Machine-learning estimates, not calculations

With ML-estimated HSE06, we obtain for a complex of zinc on the germanium site and an extra, interstitial lithium atom in germanium an energy lowering upon pairing, Zn_Ge(-2) + Li_i(+1) → Zn_Ge–Li_i(-1) of 0.71 eV.
With estimated HSE06, we obtain for substitutional Ag on the Si sublattice paired with Sb substituting for Si in diamond cubic Si [Fd-3m] a pair binding energy for a Fermi level at the conduction band's bottom of 1.09 eV.
With surrogate HSE06, we obtain for Mg on Al's site next to Se on N's site in wurtzite AlN a binding energy evaluated at mid-gap of 0.78 eV.
Calculations on a complex of magnesium at a boron site and interstitial chlorine in hexagonal BN with ML-predicted HSE06 yield a binding energy of the pair in charge state -2 of 0.54 eV.
With surrogate HSE06, we obtain for the Nb_Ga-Nb_Ga complex in β-Ga2O3 a binding energy (positive if they attract) (Nb_Ga(+1) + Nb_Ga(+1) → Nb_Ga–Nb_Ga(+2)) of -0.1 eV.
Calculations on Te substituting for O paired with the C_Sc substitutional defect at nearest-neighbour distance in cubic Sc2O3 with ML-HSE06 yield a binding energy (positive if they attract) (C_Sc(-5) + Te_O(0) → C_Sc–Te_O(-5)) of 2.5 eV.
Calculations on a nearest-neighbor pair of interstitial gallium and fluorine substituting for nitrogen in wurtzite GaN with ML-HSE06 (remark: shallow levels aren't counted) yield a transition level above valence band (+5/+3) of 0.61 eV.
With ML-estimated HSE06, we obtain for Mo on Sn's site next to Re on Sn's site in litharge-type SnO a Fermi-level-dependent binding energy at the valence band's top of -0.61 eV.
With surrogate HSE06, we obtain for the Mo_S substitutional defect as a nearest neighbour of a single Cu interstitial in bulk 2H-MoS2 a E_B (neutral) of 0.43 eV.
With estimated HSE06, we obtain for the nearest-neighbour configuration of substitutional Ti on the Si site and one F atom in place of a host O atom in sinoite (Si2N2O) a binding energy of the complex formed via F_O(-1) + Ti_Si(-2) → F_O–Ti_Si(-3) of -0.19 eV.
With estimated HSE06, we obtain for a nearest-neighbor pair of a Zr atom occupying a Ge site and an In atom occupying a Ge site in rutile GeO2 an equilibrium binding energy at the valence band's top of 0.1 eV.
Calculations on Be on Zr's site next to Sr on Zr's site in monoclinic ZrO2 [P21/c] with surrogate HSE06 yield a binding energy of the pair in charge state -4 of -0.06 eV.
With ML-predicted HSE06, we obtain for the Be_C substitutional defect and Pd substituting for C side by side in diamond (remark: shallow levels aren't counted) a +1/0 level relative to the VBM of 1.41 eV.
Calculations on K replacing a Si atom paired with a Mn atom occupying a Si site in β-Si3N4 with ML-predicted HSE06 yield a binding energy (attraction positive) for K_Si(-1) + Mn_Si(0) → K_Si–Mn_Si(-1) of 1.27 eV.
With estimated HSE06, we obtain for In on the W sublattice and Fe on the W sublattice side by side in 2H-WSe2 (remark: shallow levels aren't counted) a transition level above valence band (0/-1) of 0.29 eV.
Calculations on the Ag_Hf-La_Hf pair in ferroelectric orthorhombic HfO2 with ML-estimated HSE06 yield a binding energy (positive if they attract) (Ag_Hf(0) + La_Hf(-1) → Ag_Hf–La_Hf(-1)) of 0.75 eV.
With surrogate HSE06, we obtain for interstitial Ta diffusion in InGaZnO4 [P2/m] (ordered crystalline, charge +3) a long-range migration barrier of 1.27 eV.
With ML-estimated HSE06, we obtain for S on C's site next to Sb on C's site in 3C-SiC (remark: shallow levels aren't counted) a thermodynamic +2/+1 level above the valence band of 2.12 eV.
Calculations on a single Li atom replacing Al adjacent to As at a site normally held by O in alpha-Al2O3 with ML-estimated HSE06 yield a binding energy of the pair in charge state -3 of -0.8 eV.
With ML-estimated r2SCAN, we obtain for Co migration by the interstitial mechanism in ZnTe [F-43m] (zinc-blende, charge +2) a rate-limiting migration barrier of 0.46 eV.
With ML-estimated r2SCAN, we obtain for interstitial Mo atoms, q = +4 in wurtzite ZnO a hopping barrier for long-range diffusion of 1.32 eV.
With surrogate HSE06, we obtain for the Cl interstitial and C on the O sublattice side by side in cubic Y2O3 [Ia-3] (remark: shallow levels aren't counted) a (+5/+3) level measured from the valence band maximum of 2.21 eV.
Calculations on Mo on the Zn sublattice as a nearest neighbour of the Mo_Zn substitutional defect in sphalerite (ZnS) with ML-predicted HSE06 yield a binding energy (positive if they attract) (Mo_Zn(0) + Mo_Zn(+1) → Mo_Zn–Mo_Zn(+1)) of 0.45 eV.
Calculations on substitutional Be on the In site paired with a single Ag atom replacing In at nearest-neighbour distance in bixbyite In2O3 with ML-predicted HSE06 yield a neutral complex dissociation energy of 1.08 eV.
Calculations on the first-neighbour pair formed by substitutional Sn on the Ti site and one F atom in an interstitial position in anatase (TiO2) with ML-predicted HSE06 yield a pair binding energy (Sn_Ti(0) + F_i(-1) → Sn_Ti–F_i(-1)) of 0.03 eV.
With ML-estimated HSE06, we obtain for a complex of a Si_W substitution and a vacancy on the W site in bulk 2H-WS2 a pair binding energy (Si_W(-2) + v_W(-1) → Si_W–v_W(-3)) of 0.03 eV.
With ML-r2SCAN, we obtain for vacancy-mediated Ta_Ga (V_Ga partner) [-1] in GaAs (zinc-blende) a migration barrier of 2.03 eV.
Calculations on La at a Zr site next to Sc substituting for Zr in HfZrO4 [Pc] (an ordered alloy) with ML-HSE06 (remark: shallow levels aren't counted) yield a (+1/0) level measured from the valence band maximum of 0.64 eV.
Calculations on the 1NN complex of the V_O defect with Ca at a site normally held by Si in α-quartz SiO2 with ML-HSE06 (remark: shallow levels aren't counted) yield a transition level above valence band (+2/+1) of 0.88 eV.
With ML-HSE06, we obtain for Zr occupying one In site in the first coordination shell of the Ta-on-In substitution in zinc-blende InP a binding energy at E_F = the valence band's top of -0.56 eV.
Calculations on Ni on La moving with a neighbouring V_La carrying total charge -4 in La2O3 (hexagonal) with ML-predicted HSE06 yield an energy barrier for diffusion (excluding formation) of 1.66 eV.
With estimated HSE06, we obtain for a nearest-neighbor pair of a K atom at an interstitial site and Zn replacing a Be atom in wurtzite BeO [P63mc] a binding energy (positive if they attract) (Zn_Be(0) + K_i(+1) → Zn_Be–K_i(+1)) of 0.09 eV.